Every entry in this file is a machine-learned estimate of what the listed functional would return, not a calculated or measured result. Some random noise has been added.

With surrogate HSE06, the neutral-pair binding energy for substitutional Mo on the W site paired with the W vacancy at nearest-neighbour distance in monolayer WS2 is 0.5 eV.
If you need the pair binding energy (neutral charge states, negative if unbound) for Mn at a site normally held by Ga directly beside Li on the Ga sublattice in crystalline InGaZnO4, with Ga and Zn ordered in rows, surrogate HSE06 gives about 1.84 eV.
For the Cl_i defect next to the Mo vacancy in MoS2 (P63/mmc), the surrogate HSE06 neutral-state binding energy is about 1.7 eV.
Evaluating the neutral binding energy (referenced to the two isolated neutral defects, positive if pairing is favoured) for rutile GeO2 with one N atom in an interstitial position sitting right next to C occupying one Ge site with surrogate HSE06 gives about 2.55 eV.
Surrogate HSE06 | a vacancy on the O sublattice with a single Ni interstitial as its nearest neighbour in SrTiO3 (I4/mcm) (remark: all defects neutral) | defect-defect binding energy | about 1.0 eV
Going by surrogate HSE06, the pair binding energy for a complex of an extra Co atom between lattice sites and Zr on the Al sublattice at nearest-neighbour separation in AlN (P63mc) (remark: all defects neutral) should be 0.7 eV.
For a pair of adjacent defects in GaAs (F-43m) comprising a single Mo atom replacing Ga and a vacancy left by a missing Ga atom, the neutral complex binding energy expected from surrogate HSE06 is 0.6 eV.
In surrogate HSE06, the neutral-pair binding energy associated with substitutional W on the In site in the first coordination shell of an empty O lattice site in crystalline InGaZnO4, with Ga and Zn ordered in rows is -0.4 eV.
For a system consisting of a single C atom replacing O and Al at a site normally held by Ge side by side in GeO2 (P42/mnm), the surrogate HSE06 neutral-state binding energy is about -0.2 eV.
Next is the Ge-on-W substitution directly beside Au on the W sublattice in monolayer WS2, where surrogate HSE06 puts the neutral-pair binding energy at 0.59 eV.
For substitutional Sb on the B site with O on the As sublattice as its nearest neighbour in BAs (remark: all defects neutral), the binding energy expected from surrogate HSE06 is about 2.8 eV.
The neutral complex binding energy obtained with surrogate HSE06 for a defect pair in wurtzite BeO with the Ca_Be substitutional defect next to substitutional F on the O site is 1.25 eV.
